Estimated by a model fitted to DFT

compound, symmetry, case, functional, remark, result
zincblende InP, "F4̄3m, cubic", vacancy-Cl pair (V(In)–Clᵢ), ML-predicted HSE06, shallow levels aren't counted, ε(1-/2-) − Ev 0.93 eV
alpha-Al₂O₃, -, C-K pair (C(Al)–K(Al)), estimated HSE06, -, complex binding energy for C(Al)⁰ + K(Al)²⁻ ⇌ (C(Al)–K(Al))²⁻ (positive if bound) 1.26 eV